Machine-learning estimates, not calculations

LaMg3(111) on top of iron platinum (001) by ML-estimated r²SCAN+rVV10 => work of separation (WoS) 3.06 J/m2
Ag2BaSnS4(001) on top of barium hexafluoronickelate(IV) (10-10) by ML-estimated r²SCAN+rVV10 => work of separation (WoS) 0.83 J/m2
I41md NbP(101) on Cmc21 BaZnF4(010) by ML-estimated r²SCAN+rVV10 (remark: this method failed a lab check: work of separation) => work of separation (WoS) 0.69 J/m2
Gd2BiO2(001) on top of trinickel phosphide (100) by ML-estimated r²SCAN+rVV10 => work of separation (WoS) 2.82 J/m2
Zr5Si3(0001) on top of La4O4Se3(100) by ML-estimated r²SCAN+rVV10 (remark: this method failed a lab check: work of separation) => work of separation (WoS) 1.6 J/m2
P-3m1 CaMg2As2(0001) on Pna21 CdP2(100) by ML-estimated r²SCAN+rVV10 => work of separation (WoS) 0.79 J/m2
I41md NbAs(101) on I4/mmm SrO2(001) by ML-estimated r²SCAN+rVV10 (remark: this method failed a lab check: work of separation) => work of separation (WoS) 1.85 J/m2
sodium bromide (100) on top of zinc gallate (100) by ML-estimated r²SCAN+rVV10 => work of separation (WoS) 0.78 J/m2
iron monosilicide (100) on top of gallium antimonide (100) by ML-estimated r²SCAN+rVV10 => work of separation (WoS) 2.26 J/m2
zirconium monotelluride (11-20) on top of sodium oxide (111) by ML-estimated r²SCAN+rVV10 (remark: this method failed a lab check: work of separation) => work of separation (WoS) 1.27 J/m2
Im-3m W(111) on P6/mmm MgB2(10-11) by ML-estimated r²SCAN+rVV10 => work of separation (WoS) 3.52 J/m2
I4/m Hf5Te4(100) on P42/mnm RuO2(100) by ML-estimated r²SCAN+rVV10 => work of separation (WoS) 2.77 J/m2
Hf5Te4(110) on top of magnesium telluride (10-10) by ML-estimated r²SCAN+rVV10 (remark: this method failed a lab check: work of separation) => work of separation (WoS) 0.75 J/m2
P4/mmm PdHg(111) on I4/mmm Ca4Bi2O(001) by ML-estimated r²SCAN+rVV10 (remark: this method failed a lab check: work of separation) => work of separation (WoS) 1.39 J/m2
niobium disilicide (10-11) on top of titanium disilicide (010) [Cmcm] by ML-estimated r²SCAN+rVV10 => work of separation (WoS) 3.6 J/m2
PtSb(10-10) on top of YPt3(110) by ML-estimated r²SCAN+rVV10 => work of separation (WoS) 2.8 J/m2
hafnium dodecaboride (110) on top of PtIn2(110) by ML-estimated r²SCAN+rVV10 => work of separation (WoS) 2.48 J/m2
zinc(0001)/lithium fluoride (110) (rock salt type) interface by ML-estimated r²SCAN+rVV10 (remark: this method failed a lab check: a work of adhesion's change between two substrates) => interfacial cleavage energy 0.45 J/m2
R-3m Sb(01-15) on P42/mnm TiO2(100) by ML-estimated r²SCAN+rVV10 (remark: this method failed a lab check: work of separation) => work of separation (WoS) 0.26 J/m2
R-3m Bi2Te2Se(0001) on Fm-3m MgO(100) by ML-estimated r²SCAN+rVV10 => work of separation (WoS) 0.3 J/m2
titanium(0001)/niobium monoboride (010) (CrB type) interface by ML-estimated r²SCAN+rVV10 (remark: this method has passed no lab check, and failed one on pairs that react) => interfacial cleavage energy 4.64 J/m2
P-3m1 SnS2(0001) on Fd-3m Si(100) by ML-estimated r²SCAN+rVV10 => work of separation (WoS) 2.23 J/m2
Immm Nb3B4(001) on F-43m BN(110) by ML-estimated r²SCAN+rVV10 (remark: this method failed a lab check: work of separation) => work of separation (WoS) 2.54 J/m2
indium nitride (11-20) on top of silicon diselenide (110) by ML-estimated r²SCAN+rVV10 => work of separation (WoS) 0.33 J/m2
lutetium titanate (100) on top of Sr3SiO(010) by ML-estimated r²SCAN+rVV10 => work of separation (WoS) 2.26 J/m2
LaCu2(10-10) on top of silver aluminum telluride (110) by ML-estimated r²SCAN+rVV10 (remark: this method failed a lab check: work of separation) => work of separation (WoS) 1.47 J/m2
YMg(100) on top of cobalt monosilicide (100) by ML-estimated r²SCAN+rVV10 => work of separation (WoS) 3.07 J/m2
hafnium(0001)/La-terminated lanthanum oxyorthosilicate (010) (X1 oxyorthosilicate type) interface by ML-estimated r²SCAN+rVV10 (remark: this method failed a lab check: a work of adhesion's change between two substrates) => interfacial cleavage energy 1.86 J/m2
tin diselenide (0001) on top of rhombohedral germanium telluride (11-20) by ML-estimated r²SCAN+rVV10 => work of separation (WoS) 0.32 J/m2
ruthenium dioxide (100) on top of TaRuSb(110) by ML-estimated r²SCAN+rVV10 (remark: this method failed a lab check: work of separation) => work of separation (WoS) 3.41 J/m2
dirhodium phosphide (110) on top of nickel monoboride (010) by ML-estimated r²SCAN+rVV10 => work of separation (WoS) 2.82 J/m2
calcium(111) on top of AlTi4N3(0001) by ML-estimated r²SCAN+rVV10 => work of separation (WoS) 2.29 J/m2